Crystal; Symmetry; System; Functional; Remark; Result
La0.5Bi0.5Ga0.75In0.25O3/silver tantalate (substrate: CaSnO3(001)); -; -; an ML model of a dielectric-dependent hybrid+SOC; this method failed a lab check; electron barrier from the first layer into the second -0.79 eV
β-AlIn0.5Ga0.5O3/β-AlGaO3 (substrate: β-Al1.25Ga0.75O3(001)); -; -; an ML model of a dielectric-dependent hybrid+SOC; this method failed a lab check; electron barrier from the first layer into the second 1.00 eV
WO(BiO4); Pna21; -; ML-HSE06, on the structure from r²SCAN+U; -; electronic permittivity 5.38
Mg12O11; #123; neutral vacant O site, O-rich; ML-r2SCAN meta-GGA; -; formation energy 6.39 eV
vanadium nitride (100) covered by hexagonal gallium nitride (11-20); -; -; ML-r²SCAN+rVV10; this method failed a lab check; work of separation 2.07 J/m²
zinc oxide/MgZnO (Mg content 18.75%) (substrate: In0.1875Ga0.8125N(10−10)); -; -; ML-HSE06+SOC; this method failed a lab check; electron barrier from the first layer into the second 0.23 eV
Nb2MgO6; #136; -; ML-r2SCAN meta-GGA; -; mean linear thermal expansion at 300 K 7.8 ppm/K
Ga3CoP3; #4; -; ML-DD-r²SCANH; -; estimated band gap 0.64 eV